A fitted model's guesses for possibly hypothetical materials (not calculations).

ML-DFT-r2SCAN run on Mn5ZrSi7 in Cm, no. 8 finished: rms Fermi velocity = 1.68 ×10⁵ m/s